Machine-learning estimates, not calculations

ML-estimated r²SCAN+rVV10 gives Fm-3m SrTe(100) on P42/mmc PtS(001) a work of interfacial separation of 0.4 J m⁻².
ML-estimated r²SCAN+rVV10 gives a Bi(0001)/rock salt-type KCl(001) stack (remark: this method failed a lab check: a work of adhesion's change between two substrates) a work of separation (WoS) of 0.2 J m⁻².
ML-estimated r²SCAN+rVV10 gives an Imma BaAg₂(011)/Fm3̄m Cu(100) junction a work of interfacial separation of 1.9 J m⁻².
ML-estimated r²SCAN+rVV10 predicts that a P3̄m1 PtSe₂(0001)/Fm3̄m VH₂(110) junction has a work of interfacial separation of 1.1 J m⁻².
ML-estimated r²SCAN+rVV10 gives P63/mmc Re(0001) on F-43m InP(111)B (remark: this method failed a lab check: work of separation) a work of interfacial separation of 3.3 J m⁻².
ML-estimated r²SCAN+rVV10 gives a Fm3̄m ThN(100)/Pm3̄m ThRh₃(100) junction a work of interfacial separation of 3.9 J m⁻².
ML-estimated r²SCAN+rVV10 predicts that a Pm3̄m TaIr₃(110)/P6₃/mmc Cd(101̄0) junction has a work of interfacial separation of 3.5 J m⁻².
ML-estimated r²SCAN+rVV10 predicts that an I4̄2d CuAlTe₂(110)/F4̄3m BN(110) junction has a work of interfacial separation of 0.3 J m⁻².
ML-estimated r²SCAN+rVV10 predicts that an Im3̄m Nb(110)/I4/mcm Pt₃Ge(112) junction has a work of interfacial separation of 4.8 J m⁻².
ML-estimated r²SCAN+rVV10 gives a P6₃/mcm Sc₅Si₃(101̄0)/Fm3̄m ZrN(100) junction a work of interfacial separation of 2.3 J m⁻².
ML-estimated r²SCAN+rVV10 predicts that R-3m Bi4Se3(0001) on Cmcm Ca3VN3(010) (remark: this method failed a lab check: work of separation) has a work of interfacial separation of 0.7 J m⁻².
ML-estimated r²SCAN+rVV10 gives a Pm3̄n Nb₃Sn(110)/Fd3̄m LaRu₂(110) junction a work of interfacial separation of 5.6 J m⁻².
ML-estimated r²SCAN+rVV10 gives a R3̄m Sb(011̄5)/Im3̄m Fe(100) junction a work of interfacial separation of 2.6 J m⁻².
ML-estimated r²SCAN+rVV10 predicts that a Pnnm CrB₄(101)/Pm3̄m TmAu(100) junction has a work of interfacial separation of 3.4 J m⁻².
ML-estimated r²SCAN+rVV10 gives an I4/mcm Ta₂Ni(110)/P6₃/mmc AuSn(101̄0) junction a work of interfacial separation of 3.5 J m⁻².
ML-estimated r²SCAN+rVV10 gives a TiAl(101)/rhombohedral MoB2-type MoB₂(101̄4) stack (remark: this method has passed no lab check, and failed one on pairs that react) a work of separation (WoS) of 3.8 J m⁻².
ML-estimated r²SCAN+rVV10 gives a Fm3̄m NbN(100)/P6₃/mmc Mg(0001) junction a work of interfacial separation of 1.4 J m⁻².
ML-estimated r²SCAN+rVV10 predicts that a P6₃/mmc AuSn(0001)/Fm3̄m Ag(100) junction has a work of interfacial separation of 1.9 J m⁻².
ML-estimated r²SCAN+rVV10 gives a P6₃/mmc Hf(101̄1)/Fm3̄m LaSe(100) junction a work of interfacial separation of 1.7 J m⁻².
ML-estimated r²SCAN+rVV10 gives Pm-3m VIr3(100) on Fm-3m KCl(100) (remark: this method failed a lab check: work of separation) a work of interfacial separation of 0.6 J m⁻².
ML-estimated r²SCAN+rVV10 predicts that an I4/mmm La₂BiO₂(101)/I4₁/amd YSi₂(103) junction has a work of interfacial separation of 1.1 J m⁻².
ML-estimated r²SCAN+rVV10 gives a P2₁/m ZrTe₃(001)/R3̄m RbErS₂(101̄4) junction (remark: this method failed a lab check: work of separation) a work of interfacial separation of 0.4 J m⁻².
ML-estimated r²SCAN+rVV10 gives a Fd3̄m HfMo₂(111)/Pm3̄m MgAu(111) junction a work of interfacial separation of 3.2 J m⁻².
ML-estimated r²SCAN+rVV10 gives an Im3̄m Li(110)/Pm3̄n Nb₃Au(100) junction a work of interfacial separation of 2.1 J m⁻².
ML-estimated r²SCAN+rVV10 predicts that a Pm3̄m TmAu(111)/Fddd TiSi₂(001) junction has a work of interfacial separation of 2.8 J m⁻².
ML-estimated r²SCAN+rVV10 gives Pm-3m ZrRu(100) on Pm-3m SrZrO3(100) (remark: this method failed a lab check: work of separation) a work of interfacial separation of 2 J m⁻².
ML-estimated r²SCAN+rVV10 gives a Pbam Y₄C₅(110)/P6₃/mmc Co(101̄1) junction a work of interfacial separation of 3 J m⁻².
ML-estimated r²SCAN+rVV10 gives a P6₃/mmc Ta₂GaC(0001)/P2₁/c Co₂Al₉(101) junction a work of interfacial separation of 4.5 J m⁻².
ML-estimated r²SCAN+rVV10 gives an Amm2 BaTiO₃(100)/Fdd2 Ba₃P₄(110) junction a work of interfacial separation of 1 J m⁻².
ML-estimated r²SCAN+rVV10 predicts that a P4/mmm CoPt(001)/P6₃/mmc AuSn(101̄1) junction has a work of interfacial separation of 3.3 J m⁻².
ML-estimated r²SCAN+rVV10 gives a Fm3̄m AcH₂(111)/P4₂/mnm RuO₂(101) junction a work of interfacial separation of 3.5 J m⁻².
ML-estimated r²SCAN+rVV10 gives a Fm3̄m ThSe(100)/Pca2₁ PtGeSe(010) junction (remark: this method failed a lab check: work of separation) a work of interfacial separation of 1.9 J m⁻².